Task: estimate the ML-r2SCAN+rVV10 result for MoB2(01−12) covered by K(110) (remark: this method failed a lab check).
Answer: interface separation energy 1.3 J m⁻²

Q: What does ML-r2SCAN, quasi-harmonic to first order give for cubic Ac3As3Sb4 (No. 220)?
A: The average linear CTE at 300 K (r2SCAN) is 14 ppm/K.

Task: estimate the ML-DFT (r2SCAN) result for Ca2LaAg2Sn2 (R-3m).
Answer: K0 48 GPa

Q: What does ML-r2SCAN+U give for the (Fr_K + K_Fr) defect complex in rhombohedral V3KFr2F12 (No. 148) (charge: 0)?
A: The ΔE for site exchange of a nearby atom pair is 0.7 eV.